Estimates from a network trained on simulations for materials that may not exist (not calculations)

With an ML model of a dielectric-dependent hybrid + spin-orbit coupling, we obtain for the lanthanum gallate/LaAl0.5Sc0.5O3 heterojunction on a (001) SrTiO3 substrate (remark: this method failed a lab check) a ΔE_c (LaAl0.5Sc0.5O3 relative to LaGaO3) of 0.69 eV.
With an ML model of a dielectric-dependent hybrid + spin-orbit coupling, we obtain for the β-Al1.25Ga0.75O3/β-Al0.75In0.5Ga0.75O3 heterojunction on a (−201) β-Al0.25Ga1.75O3 substrate (remark: this method failed a lab check) a ΔE_c (β-Al0.75In0.5Ga0.75O3 relative to β-Al1.25Ga0.75O3) of -0.91 eV.
Calculations on the β-Al0.25In0.25Ga1.5O3/β-In0.25Ga1.75O3 heterojunction on a (−201) β-Al0.5Ga1.5O3 substrate with an ML model of a dielectric-dependent hybrid + spin-orbit coupling (remark: this method failed a lab check) yield a ΔE_c (β-In0.25Ga1.75O3 relative to β-Al0.25In0.25Ga1.5O3) of -0.16 eV.
With an ML model of a dielectric-dependent hybrid + spin-orbit coupling, we obtain for the BiGaO3/AgTa0.5Nb0.5O3 heterojunction on a (001) SrTiO3 substrate (remark: this method failed a lab check) a ΔE_c (AgTa0.5Nb0.5O3 relative to BiGaO3) of -0.61 eV.
With an ML model of a dielectric-dependent hybrid + spin-orbit coupling, we obtain for the PbHf0.25Ti0.75O3/strontium hafnate heterojunction on a (001) PbZr0.5Ti0.5O3 substrate (remark: this method failed a lab check) a ΔE_c (SrHfO3 relative to PbHf0.25Ti0.75O3) of 2.52 eV.
Calculations on the β-Al1.25Ga0.75O3/β-Al1.5In0.25Ga0.25O3 heterojunction on a (010) β-Al0.75In0.25GaO3 substrate with an ML model of a dielectric-dependent hybrid + spin-orbit coupling (remark: this method failed a lab check) yield a ΔE_c (β-Al1.5In0.25Ga0.25O3 relative to β-Al1.25Ga0.75O3) of -0.33 eV.
Calculations on the LaAl0.5In0.5O3/lanthanum scandate heterojunction on a (001) Ba0.5Pb0.5SnO3 substrate with an ML model of a dielectric-dependent hybrid + spin-orbit coupling (remark: this method failed a lab check) yield a ΔE_c (LaScO3 relative to LaAl0.5In0.5O3) of 0.13 eV.
Calculations on the Sr0.5Pb0.5Zr0.5Sn0.5O3/KTa0.75Nb0.25O3 heterojunction on a (001) SrSnO3 substrate with an ML model of a dielectric-dependent hybrid + spin-orbit coupling (remark: this method failed a lab check) yield a ΔE_c (KTa0.75Nb0.25O3 relative to Sr0.5Pb0.5Zr0.5Sn0.5O3) of -1.65 eV.
With an ML model of a dielectric-dependent hybrid + spin-orbit coupling, we obtain for the β-AlGaO3/β-Al0.5In0.5GaO3 heterojunction on a (010) β-Al0.5Ga1.5O3 substrate (remark: this method failed a lab check) a ΔE_c (β-Al0.5In0.5GaO3 relative to β-AlGaO3) of -1.30 eV.
With an ML model of a dielectric-dependent hybrid + spin-orbit coupling, we obtain for the LaGa0.75Sc0.25O3/lanthanum scandate heterojunction on a (001) Ba0.5Sr0.5TiO3 substrate (remark: this method failed a lab check) a ΔE_c (LaScO3 relative to LaGa0.75Sc0.25O3) of -0.15 eV.
With an ML model of a dielectric-dependent hybrid + spin-orbit coupling, we obtain for the strontium zirconate/SrZr0.5Sn0.5O3 heterojunction on a (001) SrZrO3 substrate (remark: this method failed a lab check) a ΔE_c (SrZr0.5Sn0.5O3 relative to SrZrO3) of 0.58 eV.
Calculations on the CaZr0.25Sn0.75O3/La0.5Bi0.5Al0.5Ga0.5O3 heterojunction on a (001) YAl0.25Lu0.75O3 substrate with an ML model of a dielectric-dependent hybrid + spin-orbit coupling (remark: this method failed a lab check) yield a ΔE_c (La0.5Bi0.5Al0.5Ga0.5O3 relative to CaZr0.25Sn0.75O3) of -0.50 eV.
Calculations on the β-Al0.75In0.5Ga0.75O3/β-Ga2O3 heterojunction on a (001) β-AlGaO3 substrate with an ML model of a dielectric-dependent hybrid + spin-orbit coupling (remark: this method failed a lab check) yield a ΔE_c (β-Ga2O3 relative to β-Al0.75In0.5Ga0.75O3) of 0.05 eV.
With an ML model of a dielectric-dependent hybrid + spin-orbit coupling, we obtain for the potassium tantalate/LaSc0.75In0.25O3 heterojunction on a (001) KTaO3 substrate (remark: this method failed a lab check) a ΔE_c (LaSc0.75In0.25O3 relative to KTaO3) of 2.86 eV.
With an ML model of a dielectric-dependent hybrid + spin-orbit coupling, we obtain for CaSnO3/La0.5Y0.5ScO3 on SrTiO3(001) (remark: this method failed a lab check) a ΔE_c (La0.5Y0.5ScO3 relative to CaSnO3) of 2.13 eV.
With an ML model of a dielectric-dependent hybrid + spin-orbit coupling, we obtain for YSc0.75In0.25O3/LaScO3 on BaSnO3(001) (remark: this method failed a lab check) a ΔE_c (LaScO3 relative to YSc0.75In0.25O3) of -0.10 eV.
With an ML model of a dielectric-dependent hybrid + spin-orbit coupling, we obtain for the sodium niobate/strontium stannate heterojunction on a (001) SrHf0.75Ti0.25O3 substrate (remark: this method failed a lab check) a ΔE_c (SrSnO3 relative to NaNbO3) of 0.44 eV.
Calculations on BiAl0.25Sc0.75O3/SrZrO3 on KTaO3(001) with an ML model of a dielectric-dependent hybrid + spin-orbit coupling (remark: this method failed a lab check) yield a ΔE_c (SrZrO3 relative to BiAl0.25Sc0.75O3) of 1.23 eV.
Calculations on the KTa0.75Sb0.25O3/lead titanate heterojunction on a (001) Na0.5Ag0.5SbO3 substrate with an ML model of a dielectric-dependent hybrid + spin-orbit coupling (remark: this method failed a lab check) yield a ΔE_c (PbTiO3 relative to KTa0.75Sb0.25O3) of -0.30 eV.
With an ML model of a dielectric-dependent hybrid + spin-orbit coupling, we obtain for the β-In0.25Ga1.75O3/β-AlIn0.25Ga0.75O3 heterojunction on a (−201) β-Al0.5Ga1.5O3 substrate (remark: this method failed a lab check) a ΔE_c (β-AlIn0.25Ga0.75O3 relative to β-In0.25Ga1.75O3) of 0.68 eV.
Calculations on PbZr0.75Ti0.25O3/BiScO3 on LaScO3(001) with an ML model of a dielectric-dependent hybrid + spin-orbit coupling (remark: this method failed a lab check) yield a ΔE_c (BiScO3 relative to PbZr0.75Ti0.25O3) of 0.15 eV.
With an ML model of a dielectric-dependent hybrid + spin-orbit coupling, we obtain for the BaZr0.5Ti0.5O3/K0.5Na0.5Ta0.75Nb0.25O3 heterojunction on a (001) SrTiO3 substrate (remark: this method failed a lab check) a ΔE_c (K0.5Na0.5Ta0.75Nb0.25O3 relative to BaZr0.5Ti0.5O3) of -0.60 eV.
With an ML model of a dielectric-dependent hybrid + spin-orbit coupling, we obtain for Ca0.5Pb0.5Zr0.5Hf0.5O3/KTa0.5Nb0.5O3 on SrHf0.25Ti0.75O3(001) (remark: this method failed a lab check) a ΔE_c (KTa0.5Nb0.5O3 relative to Ca0.5Pb0.5Zr0.5Hf0.5O3) of -2.21 eV.
Calculations on the NaTa0.25Sb0.75O3/calcium hafnate heterojunction on a (001) SrTiO3 substrate with an ML model of a dielectric-dependent hybrid + spin-orbit coupling (remark: this method failed a lab check) yield a ΔE_c (CaHfO3 relative to NaTa0.25Sb0.75O3) of 2.83 eV.